ML-DFT-r2SCAN predicts that Pt4HfCa2Ge3 [P-4m2] (remark: probably metallic, and in good metals electrons carry most of the heat) has an amorphous limit of the lattice thermal conductivity of 0.530 W m-1 K-1.